Surrogate-model predictions

At the ML-predicted r²SCAN+rVV10 level, a cubic yttrium monoselenide (100)/chalcopyrite copper indium telluride (001) junction (remark: this method failed a lab check: work of separation) shows a work of separation of 1.14 J/m².
At the ML-predicted r²SCAN+rVV10 level, an orthorhombic CaNb2O4(100)/tetragonal silver aluminum selenide (101) junction shows a work of separation of 1 J/m².
According to ML-predicted r²SCAN+rVV10, a tetragonal iron platinum (101)/hcp thallium(10-10) junction has a work of separation of 2.03 J/m².
According to ML-predicted r²SCAN+rVV10, a cubic ruthenium aluminide (100)/trigonal CaMg2As2(10-11) junction (remark: this method failed a lab check: work of separation) has a work of separation of 2.61 J/m².
According to ML-predicted r²SCAN+rVV10, a tetragonal VNi3(001)/tetragonal NbPd3(101) junction has a work of separation of 4.65 J/m².
According to ML-predicted r²SCAN+rVV10, a B27-TiB(001)/bcc lithium(110) junction has a work of separation of 2.09 J/m².
According to ML-predicted r²SCAN+rVV10, a bcc niobium(100)/silica(100) [P41212] junction (remark: this method failed a lab check: work of separation) has a work of separation of 2.85 J/m².
At the ML-predicted r²SCAN+rVV10 level, Fm-3m KI(100) on Immm Na2PtO2(010) shows a work of separation of 0.48 J/m².
According to ML-predicted r²SCAN+rVV10, an AlB2-type ThNi2(10-11)/cubic rubidium telluride (111) junction (remark: this method failed a lab check: work of separation) has a work of separation of 0.54 J/m².
At the ML-predicted r²SCAN+rVV10 level, a cubic hafnium carbide (100)/rhombohedral HgIn(01-12) junction shows a work of separation of 1.3 J/m².
At the ML-predicted r²SCAN+rVV10 level, P6/mmm BaAg5(0001) on Pm-3m BaNbO3(110) shows a work of separation of 1.13 J/m².
According to ML-predicted r²SCAN+rVV10, a hexagonal cobalt(0001)/tetragonal VNi3(101) junction has a work of separation of 5.05 J/m².